# Machine-learning estimates for materials that may not exist (not first-principles results)

- ordered Cs4.125Rb0.875SnAs0.375P2.625 in P2_1/c: ML-r2SCAN+rVV10 hole effective mass mh* 6 mₑ
- CuS/InAlAs2(001) Schottky contact: ML-r2SCAN with HSE06 band edges (remark: this method failed a lab check) electron injection barrier 0.7 eV
- C18H32CdN6O8 in C2, I on O's site: ML-HSE06 (remark: further charges may be stable) (+/0) thermodynamic transition level above the valence band edge 3.3 eV
- KBiTe2 in R-3m: ML-HSE06 ε∞ 10
- Al in P6_3/mmc, Ir at infinite dilution: ML-r2SCAN enthalpy of dissolution of the solute from its elemental form -2.2 eV
- Ba7PbTa32O88 in P312, Ta migration by the vacancy mechanism, charge: 2, path: the easiest: ML-HSE06 on a learned potential's paths migration energy ΔEm 2.8 eV
- MgBa4Te5 in I-4: ML-r2SCAN shear modulus μ 15 GPa
- MnCrHfO7 (4-3-11) surface in R-3, from the bulk band edges: ML-r2SCAN+U ionization potential (IP) 8.1 eV